RaHfS3 (C2/m); ML-r2SCAN; estimated energy gap: 1.24 eV
orthorhombic Ru2ErGeC (#63); ML-revTPSS (remark: 4f levels left out); estimated energy gap: 0.00 eV
Hf3Nb3ZnIn (P21/m); ML-r2SCAN; estimated energy gap: 0.00 eV
Y3RuCu2 (Pmmm); ML-r2SCAN; estimated energy gap: 0.00 eV
monoclinic Fe3NdSb6O15 (#12); ML-r²SCAN+U (remark: 4f levels left out); estimated energy gap: 1.90 eV
tetragonal Co14Cu16TlPoSe32 (#82); ML-r2SCAN; estimated energy gap: 0.00 eV
monoclinic InTiHf4 (#12); ML-r2SCAN; estimated energy gap: 0.00 eV
rhombohedral VCs4O3 (#166); ML-r²SCAN+rVV10; estimated energy gap: 0.00 eV
tetragonal PdKNaH2 (#107); ML-r2SCAN; estimated energy gap: 0.59 eV
Ca6Cu2AsP3Pd3Pt (R3m); ML-r²SCAN+rVV10; estimated energy gap: 0.00 eV
orthorhombic TiHfCuSe4 (#74); ML-r2SCAN; estimated energy gap: 0.00 eV
monoclinic Be2Pd3Pr (#12); ML-r2SCAN (remark: 4f levels left out); estimated energy gap: 0.00 eV
monoclinic Zn6Sc2Hf6SiC2 (#6); ML-LDA; estimated energy gap: 0.00 eV
monoclinic Al3SrP3 (#12); ML-r2SCAN; estimated energy gap: 0.73 eV
tetragonal YIn4Mg3Ba2 (#115); ML-r2SCAN; estimated energy gap: 0.00 eV
monoclinic Sn4NiCa3O12 (#6); ML-r2SCAN; estimated energy gap: 1.96 eV